Surrogate-model predictions

m-HfO2, C_O–W_Hf; surrogate hybrid DFT (HSE06) (remark: shallow levels aren't counted); charge-state transition level (8+/6+) referenced to the VBM 1.33 eV